Estimated by a model fitted to DFT

Calculations on the (In(Hf) + V(Hf)) complex in monoclinic HfO2 (space group No. 14) with surrogate HSE06 yield a binding energy for Fermi level at the host's own trapped hole's level (isolated defects minus complex) of 0.46 eV.
With ML-estimated r2SCAN, we obtain for tungsten interstitial migration in zinc-blende ZnTe (+1 charge state) a migration barrier of 1.12 eV.
With ML-estimated HSE06, we obtain for the (Ca(In) + Cu(i)) complex in zinc-blende InP a binding energy for Fermi energy at the conduction band edge (isolated defects minus complex) of 0.49 eV.
Calculations on the (Ba(Ga) + Sn(In)) complex in monoclinic InGaZnO4 (space group No. 10) (an ordered alloy) with ML-estimated HSE06 yield a binding energy for neutral defects (isolated defects minus complex) of 2.25 eV.
With surrogate HSE06, we obtain for the (Hf(Zn) + P(Zn)) complex in B4 ZnO a binding energy for Hf(Zn)[2+] + P(Zn)[3+] -> (Hf(Zn)-P(Zn))[5+] (isolated defects minus complex) of -2.12 eV.
Calculations on the (Ga(Si) + Mg(C)) complex in 4H-SiC with estimated HSE06 (remark: shallow levels aren't counted) yield a triple acceptor level (2-/3-) above Ev of 3.02 eV.
Calculations on Sn on Al's site next to Te on O's site in θ-Al2O3 (space group C2/m) with ML-estimated HSE06 (remark: shallow levels aren't counted) yield a transition level (+/-) above Ev of 4.96 eV.
Calculations on the (Al(Sc) + Na(i)) complex in cubic Sc2O3 with ML-predicted HSE06 (remark: shallow levels aren't counted) yield a donor level (+/0) above Ev of 5.3 eV.